NaGaH4 (sodium gallium hydride) (Cmcm, no. 63) / ML-HSE06 / estimated electronic band gap: 5.95 eV
AlLa3S6 (Cmc21, no. 36) / ML-HSE06 / estimated electronic band gap: 3.26 eV
Cd2Hg2Mg3SSe6 (Imm2, no. 44) / ML-HSE06 / estimated electronic band gap: 1.72 eV
I6Sn2Sr (C2/m, no. 12) / ML-HSE06 / estimated electronic band gap: 2.84 eV
In5RbS10Tl4 (I4/mcm, no. 140) / ML-HSE06 / estimated electronic band gap: 2.00 eV
CeRbSe3Zn (Cmcm, no. 63) / ML-DD-RSH-CAM with spin-orbit coupling / estimated electronic band gap: 3.95 eV
BiInSb2Y4 (P2/m, no. 10) / ML-HSE06 / estimated electronic band gap: 0.00 eV
Ba2AsSe (I41/amd) / ML-GW (G0W0@HSE06) / estimated electronic band gap: 1.57 eV